Surrogate-model predictions

| Crystal | Theory | Remark | W_sep [J/m²] |
|---|---|---|---|
| NiGe (101) [Pnma] on top of InN (10-10) [P63mc] | ML-predicted r²SCAN+rVV10 | this method failed a lab check: work of separation | 1.98 |
| SiC2N4 (100) [Pn-3m] on top of AgCd2GaS4 (100) [Pmn21] | ML-predicted r²SCAN+rVV10 | - | 1.34 |
| CoSn2 (110) [I4/mcm] on top of WB2 (0001) [P63/mmc] | ML-predicted r²SCAN+rVV10 | - | 3.45 |
| PtSn2 (111) [Fm-3m] on top of PrHg (100) [Pm-3m] | ML-predicted r²SCAN+rVV10 | - | 2.32 |
| Ta (100) [Im-3m] on top of RbBr (110) [Fm-3m] | ML-predicted r²SCAN+rVV10 | this method failed a lab check: work of separation | 0.54 |
| Pnma Ca2Sn(001) on P2/c InTaO4(110) | ML-predicted r²SCAN+rVV10 | - | 2.4 |
| LaGa2 (10-12) [P6/mmm] on top of AlInAs2 (001) [P-4m2] [zincblende (100)] | ML-predicted r²SCAN+rVV10 | this method failed a lab check: work of separation | 1.88 |
| P63/mmc TlInS2(0001) on R-3m SrUO4(01-12) | ML-predicted r²SCAN+rVV10 | - | 0.3 |